Task: estimate the ML-r2SCAN+rVV10 result for the RuAl(110)/TaN-terminated TaN(11−21) (ε-TaN type) interface (remark: this method failed a lab check).
Answer: separation work 3.46 J/m2

Q: What does ML-r2SCAN+rVV10 give for the Ni(111)/Al-terminated 211 MAX-structured Ti2AlN(0001) interface (remark: this method failed a lab check)?
A: The separation work is 4.35 J/m2.

Q: What does ML-r2SCAN+rVV10 give for the Al(001)/rock salt-structured NaF(001) interface (remark: this method failed a lab check)?
A: The separation work is 0.28 J/m2.

Task: estimate the ML-r2SCAN+rVV10 result for Nb(110) on BaO(001) (rock salt structure) (remark: this method failed a lab check).
Answer: separation work 1.26 J/m2

Task: estimate the ML-r2SCAN+rVV10 result for the In(101)/cuprite-structured Cu2O(111) interface (remark: this method failed a lab check).
Answer: separation work 1.31 J/m2

Q: What does ML-r2SCAN+rVV10 give for the AgMg(110)/Al2O3(100) (β-gallia type) interface (remark: this method failed a lab check)?
A: The separation work is 0.47 J/m2.

Task: estimate the ML-r2SCAN+rVV10 result for the Pt3Sn(111)/rhombohedral trifluoride-structured AlF3(01−12) interface (remark: this method failed a lab check).
Answer: separation work 0.34 J/m2

Task: estimate the ML-r2SCAN+rVV10 result for Ir(111) on MoO2(010) (tugarinovite structure) (remark: this method failed a lab check).
Answer: separation work 1.54 J/m2

Task: estimate the ML-r2SCAN+rVV10 result for the Ag(111)/M′-fergusonite-structured YTaO4(010) interface (remark: this method failed a lab check).
Answer: separation work 0.52 J/m2

Q: What does ML-r2SCAN+rVV10 give for Pd(001) on C-ended Ti3AlC(001) (antiperovskite structure) (remark: this method failed a lab check)?
A: The separation work is 4.55 J/m2.

Task: estimate the ML-r2SCAN+rVV10 result for the Hf(0001)/TiO2-terminated cubic perovskite-structured BaTiO3(001) interface (remark: this method failed a lab check).
Answer: separation work 3.31 J/m2

Task: estimate the ML-r2SCAN+rVV10 result for the In(101)/ilmenite-structured ZnTiO3(10−14) interface (remark: this method failed a lab check).
Answer: separation work 0.58 J/m2

Q: What does ML-r2SCAN+rVV10 give for the K(110)/B-terminated rhenium diboride-structured ReB2(0001) interface (remark: this method failed a lab check)?
A: The separation work is 1.23 J/m2.

Task: estimate the ML-r2SCAN+rVV10 result for the La(001)/scheelite-structured HfGeO4(001) interface (remark: this method failed a lab check).
Answer: separation work 2.49 J/m2

Q: What does ML-r2SCAN+rVV10 give for the Ca(001)/bismite-structured Bi2O3(−101) interface (remark: this method failed a lab check)?
A: The separation work is 2.84 J/m2.

Task: estimate the ML-r2SCAN+rVV10 result for the Pb(111)/B-terminated rhombohedral MoB2-structured MoB2(0001) interface (remark: this method failed a lab check).
Answer: separation work 1.47 J/m2

Task: estimate the ML-r2SCAN+rVV10 result for the Ir(001)/orthorhombic perovskite-structured CaTiO3(001) interface (remark: this method failed a lab check).
Answer: separation work 1.54 J/m2

Q: What does ML-r2SCAN+rVV10 give for Au(001) on Ti-ended CaTiO3(010) (orthorhombic perovskite structure) (remark: this method failed a lab check)?
A: The separation work is 0.89 J/m2.

Q: What does ML-r2SCAN+rVV10 give for the Al3Sc(111)/Mg-terminated aluminium diboride-structured MgB2(0001) interface (remark: this method failed a lab check)?
A: The separation work is 2.09 J/m2.

Task: estimate the ML-r2SCAN+rVV10 result for the Ir(111)/BaO-terminated cubic perovskite-structured BaZrO3(001) interface (remark: this method failed a lab check).
Answer: separation work 0.85 J/m2

Task: estimate the ML-r2SCAN+rVV10 result for the Al3Sc(111)/scheelite-structured CaWO4(112) interface (remark: this method failed a lab check).
Answer: separation work 0.80 J/m2

Task: estimate the ML-r2SCAN+rVV10 result for the Tl(0001)/litharge-structured PbO(001) interface (remark: this method failed a lab check).
Answer: separation work 0.35 J/m2

Task: estimate the ML-r2SCAN+rVV10 result for TiN(001) on InTaO4(010) (wolframite structure) (remark: this method failed a lab check).
Answer: separation work 1.58 J/m2

Q: What does ML-r2SCAN+rVV10 give for Al(111) on Ta3N5(011) (pseudobrookite structure) (remark: this method failed a lab check)?
A: The separation work is 1.40 J/m2.